Surrogate-model predictions

When P213 FeSi(110) on F-43m BeSe(110) is calculated with surrogate r2SCAN+rVV10, the work of separation (WoS) is 0.9 J m⁻².

We ran surrogate r2SCAN+rVV10 on P4/mmm MnAl(001) on P63/mmc Hf(10-11) and found that its work of separation (WoS) is 4 J m⁻².

We ran surrogate r2SCAN+rVV10 on R-3m PdCoO2(01-12) on Fm-3m RbCl(110) (remark: this method failed a lab check: work of separation) and found that its work of separation (WoS) is 0.5 J m⁻².

We ran surrogate r2SCAN+rVV10 on a film of ZrSi₂(021) on Ru₂Si(100) and found that its work of separation (WoS) is 4.7 J m⁻².